Rough figures, taken from calculations and perturbed at random

Task: estimate the approximate HSE06 result for a complex of Fe at the Ga position and Sn at the Ga position (FeGa–SnGa) in beta-gallium(III) oxide.
Answer: transition level below conduction band (+1/0) 0.89 eV

Q: What does approximate HSE06 give for O at the N position (ON) in β-silicon nitride (remark: the host may rearrange around O_N(-1))?
A: The transition level below conduction band (+1/-1) is 2.18 eV.

Task: estimate the approximate HSE06 result for a complex of B at the Ga position and Ga on the As site (BGa–GaAs) in zinc-blende gallium(III) arsenide (space group F-43m) (remark: B_Ga–Ga_As can rearrange into a lower defect).
Answer: transition level below conduction band (+1/0) 1.22 eV

Q: What does approximate HSE06 give for a complex of Be at the Ga position and a Ga monovacancy (BeGa–VGa) in wurtzite gallium(III) nitride (space group P6_3mc) (remark: Be_Ga–v_Ga(+2) can rearrange into a lower defect; the host may rearrange around Be_Ga–v_Ga(+2); Be_Ga–v_Ga(+1) can rearrange into a lower defect; the host may rearrange around Be_Ga–v_Ga(+1); Be_Ga–v_Ga can rearrange into a lower defect)?
A: The transition level below conduction band (+2/+1) is 2.89 eV.